Y2Cu2SnGa in Cmcm by ML-r²SCAN => average speed of sound 3.1 km/s